Rough figures, taken from calculations and perturbed at random

approximate HSE06 run on monoclinic HfO2, C replacing an O atom next to a Nb atom occupying a Hf site finished: stabilization energy of the pair in C_O(+2) + Nb_Hf(+1) → C_O–Nb_Hf(+3) = 0.99 eV